In4Se3S3 (space group P21/m), (10-1) surface, from the bulk band edges by ML-HSE → E_vac − E_VBM 6.5 eV
BaAl(BO3)F2 (space group P-62c), Sr_Ba defect by ML-HSE (remark: further charges may be stable) → (0/−) defect level above the top of the valence band 7.4 eV
AlP/Al0.0625Ga0.9375As0.625P0.375 interface (substrate: GaAs(110)) by ML-HSE06+SOC (remark: this method failed a lab check) → conduction band offset ΔE_c (positive if lower in AlP) 0.4 eV
Nb3PtC2 (space group P63/mmc) by ML-GGA-PBEsol → bulk modulus 263 GPa
ScPdP (space group P21/m) by ML-r²SCAN → predicted electronic band gap 0.0 eV
a-Si19Hf12.1Sr3.4O65.5 by ML-r2SCAN+rVV10 (remark: a learned potential made the glass) → formation energy relative to the pure elements -3.3 eV atom⁻¹
LiMgGaSe3 (space group Cm), (010) face by ML-RPBE → RPBE ΔE_ads(*N) 2.0 eV
a-SiBN:H (29 at.% Si, 34 at.% B, 21 at.% N and 16 at.% H, ρ = 2.572 g/cm³) by ML-r2SCAN+rVV10 (remark: a learned potential made the glass) → formation energy relative to the pure elements -0.2 eV atom⁻¹
NaU3O5S3 (space group P-62m), C on O's site by ML-r2SCAN with HSE06 band edges (remark: further charges may be stable) → (+/0) defect level above the top of the valence band 0.8 eV
amorphous Sn60Mg33Ti7 oxide by ML-r2SCAN+rVV10 (remark: a learned potential made the glass) → elastic modulus 129 GPa
SiGe2As4 (space group P-42m) by ML-r2SCAN+rVV10 → G 38 GPa
LaAl4InTe6S3 (space group P-1) by ML-HSE → predicted electronic band gap 2.3 eV
Mg3CuIn (space group C2/m), (100) face by ML-r²SCAN → vacuum work function 3.8 eV
a-HfSiO4 with a MoNi metal gate, interfacial oxygen 4.5 nm⁻² by ML-r²SCAN (remark: a learned potential made the glass) → rigid work of separation 1.5 J m-2
Si3Cr on amorphous ZrO2 by ML-r²SCAN (remark: a learned potential made the glass) → rigid work of separation 1.8 J m-2
Na2BeSi2O6 (space group Fdd2), Cl on O's site by ML-r2SCAN with HSE06 band edges (remark: further charges may be stable) → (+/0) defect level above the top of the valence band 5.3 eV
Im-3m Fe (111) on Fdd2 Ag2O3 (010), coincidence cell 2 by ML-r2SCAN+rVV10 (remark: this method failed a lab check) → work of separation 6.4 J m-2
ordered Ba0.5Ca0.5Au2F8 (space group Pnnm) by ML-r²SCAN → hole effective mass 10 m_0
Pd2AuSbTe4 (space group I-42m), (102) surface by ML-r2SCAN+rVV10 → γ_surf 0.5 J m-2
a-ZnSbTe (atomic ratio Zn:Sb:Te = 15:52:33) by ML-r2SCAN+rVV10 (remark: a learned potential made the glass) → elastic modulus 30 GPa
Ba2PdO4 (space group I4/mmm), (101) face by ML-r²SCAN → vacuum work function 3.6 eV
Pnnm Pd2B (010)/Pm-3m RbGeI3 (100) contact by ML-r2SCAN+rVV10 with HSE06 band edges (remark: this method failed a lab check) → electron injection barrier 0.6 eV
CsGe3As3 (space group Pnma) by ML-r2SCAN+rVV10 → predicted electronic band gap 1.0 eV
La13Ga10OsO42 (space group R3) by ML-r2SCAN+U → predicted electronic band gap 0.8 eV